## single-layer SnO supported on Al(100)
ML-r2SCAN+rVV10 with HSE06 band edges results
remark: this method failed a lab check
electron injection barrier: 1.65 eV

## Ag with Bi in solid solution (600 K)
ML-r2SCAN meta-GGA results
GB segregation free energy: -0.33 eV

## face-centered cubic Pb(110) on rhombohedral B$_6$P(10-11)
ML-r2SCAN+rVV10 with HSE06 band edges results
remark: this method failed a lab check
electron injection barrier: 1.69 eV

## NiPtGa (0001) (#194)
an ML model of the study of adsorption in HSE06 (starting from r2SCAN's structures) results
ΔE$_{ads}$(CO) at the HSE06 level: -1.46 eV

## glassy lanthanum silicon aluminum oxide (Si/(La+Si+Al) = 0.4, Al/(La+Si+Al) = 0.13)
ML-r2SCAN meta-GGA results
remark: a learned potential made the glass
predicted bandgap energy with band tails included: 4.49 eV

## Co3Ir4B3 (P63mc), (10-10) surface
ML-r2SCAN meta-GGA results
surface energy σ: 2.31 J m⁻²

## Au$_3$Cu/α-Ga$_2$O$_3$(0001) Schottky junction
ML-r2SCAN with HSE06 band edges results
remark: this method failed a lab check
electron injection barrier: 1.98 eV

## AgIn3As2Se2 (C2)
ML-r2SCAN+rVV10 results
bulk modulus B$_0$: 55 GPa

## Nb$_3$Ga$_2$Tc$_{14}$Pd$_9$ (10-1) (#14)
ML-r2SCAN meta-GGA results
vacuum work function: 4.54 eV

## Cu$_6$Ag$_{10}$As$_3$O$_9$F$_{19}$ (#1), N dopant on an O site
ML-HSE06 hybrid DFT results
remark: further charges may be stable
transition level ε(1-/0) measured from the VBM: 1.25 eV

## FrFe$_2$Cl$_7$ (#12)
ML-HSE06 hybrid DFT results
predicted energy gap: 3.27 eV

## BiScTe$_3$ (#160), Pb dopant on a Bi site
ML-r2SCAN+rVV10 with HSE06 band edges results
remark: further charges may be stable
transition level ε(1-/0) measured from the VBM: 0.00 eV

## InAlN (In content 25%)/ZnO heterojunction (substrate: GaN(0001))
ML-HSE06+SOC results
remark: this method failed a lab check
conduction-band offset (ZnO minus In$_{0.25}$Al$_{0.75}$N): -0.48 eV

## Ti2SiC (P63/mmc), (10-11) surface
ML-BEEF-vdW, on RPBE's structures results
H adsorption energy (BEEF-vdW): -0.65 eV

## ZrS$_3$ (#11), N dopant on a S site
ML-r2SCAN+rVV10 with HSE06 band edges results
remark: further charges may be stable
transition level ε(1-/0) measured from the VBM: 1.23 eV

## interface between Zn(0001) and LiCl(001)
ML-r2SCAN+rVV10 results
remark: this method failed a lab check
work of interfacial separation per unit area: 0.28 J m⁻²